Q: What does ML-r²SCAN give for RbLa3Hf4Ta2Te2O24 (space group P-3)?
A: The enthalpy of formation is -3.01 eV/atom.

Task: estimate the ML-r²SCAN+rVV10 with HSE06 band edges result for Pnma Co2Si(101) on Pmn21 Cu3PSe4(110) (remark: this method failed a lab check).
Answer: electron barrier height 0.60 eV

Task: estimate the ML-r²SCAN+rVV10 result for trigonal SrMg<sub>2</sub>As<sub>2</sub>(10-11) on cubic strontium titanate (110) (remark: this method failed a lab check).
Answer: work of separation (WoS) 0.75 J/m2

Q: What does ML-r²SCAN give for the (010) surface plane of SrCaB<sub>2</sub>O<sub>5</sub> (space group Pbca)?
A: The ionization energy is 5.74 eV.

Task: estimate the ML-r²SCAN+rVV10 result for amorphous Ga66Al21Sn13 oxide (remark: a learned potential made the glass).
Answer: material density 5.12 g/cm3

Task: estimate the ML-r²SCAN result for the (11-20) surface of Cu2In3 (space group P-3m1).
Answer: work function Φ 4.32 eV

Task: estimate the ML-r²SCAN result for Cs<sub>3</sub>Sr<sub>2</sub>F<sub>7</sub> (space group I4/mmm) (remark: without LO-TO splitting).
Answer: maximum zone-center phonon frequency (no LO-TO splitting) 385 cm⁻¹

Task: estimate the ML-HSE result for Al<sub>2</sub>Cr<sub>2</sub>Hg<sub>11</sub>O<sub>16</sub> (space group P3).
Answer: estimated bandgap 1.35 eV

Q: What does ML-r²SCAN+rVV10 give for amorphous Ga<sub>23</sub>Se<sub>61</sub>Te<sub>16</sub> (remark: a learned potential made the glass)?
A: The ΔE<sub>form</sub> is -0.29 eV/atom.

Task: estimate the ML-r²SCAN result for TaIO5 (space group P-1).
Answer: estimated bandgap 3.11 eV

Q: What does ML-r²SCAN+rVV10 give for Al<sub>2</sub>IrSe<sub>4</sub> (space group I4/m)?
A: The valence-band hole effective mass is 1.89 mₑ.

Q: What does ML-r²SCAN give for Sc<sub>3</sub>Au<sub>4</sub> (space group P6<sub>3</sub>/m)?
A: The estimated bandgap is 0.00 eV.

Q: What does ML-r²SCAN give for a-ZrO<sub>2</sub> with a crystalline beryllium mononitride metal gate (remark: a learned potential made the glass; this method failed a lab check)?
A: The metal gate effective work function is 3.84 eV.

Task: estimate the ML-r²SCAN+rVV10 result for cubic rubidium bromide (100) on rhombohedral KSmS<sub>2</sub>(10-14) (remark: this method failed a lab check).
Answer: work of separation (WoS) 0.38 J/m2

Q: What does ML-r²SCAN+rVV10 with HSE06 band edges give for a film of calcium(111) on rock salt-structured sodium chloride (001)?
A: The electron barrier height is 1.26 eV.

Task: estimate the ML-r²SCAN result for MnPd5In2 (space group Fmmm).
Answer: estimated bandgap 0.00 eV

Q: What does ML-r²SCAN give for Sn2B2O5 (space group P1)?
A: The average electron effective mass is 1.10 mₑ.

Q: What does ML-RPBE give for the (0001) surface plane of Ba<sub>2</sub>CrZrO<sub>6</sub> (space group P6<sub>3</sub>mc)?
A: The energy of oxygen adsorption with the revised Perdew–Burke–Ernzerhof (RPBE) functional is 1.81 eV.

Q: What does ML-r²SCAN give for the Ti<sub>3</sub>Ga/aluminum nitride (0001) metal-semiconductor junction?
A: The specific interfacial energy is 1.03 J/m2.

Q: What does ML-r²SCAN give for the yttrium dodecaboride/O-terminated diamond(001) metal-semiconductor junction?
A: The specific interfacial energy is -3.54 J/m2.

Task: estimate the ML-r²SCAN+rVV10 with HSE06 band edges result for P-3m1 BaMg2Bi2(0001) on P63/mmc Al5C3N(0001).
Answer: valence band step from the substrate to the film 1.74 eV

Q: What does ML-r²SCAN+rVV10 with HSE06 band edges give for Pa-3 PtAs2(110) on P21/c SrNb2O6(010)?
A: The valence band step from the substrate to the film is 3.25 eV.

Q: What does ML-r²SCAN+rVV10 give for Zr<sub>12</sub>Ta<sub>4</sub>Cr<sub>3</sub>Te<sub>26</sub>S<sub>6</sub> (space group Amm2)?
A: The plasma energy ħω_p is 1.13 eV.

Q: What does ML-r²SCAN+rVV10 give for a neutral Rb vacancy in RbAg2NbO4 (space group I-42m) (Rb-rich)?
A: The defect formation enthalpy ΔH<sub>f</sub> is 3.58 eV.